Estimated by a model fitted to DFT

B2 TiRe(100)/hexagonal NbSe₂(0001)
functional: estimated r2SCAN+rVV10
work of interfacial separation: 2.8 J m-2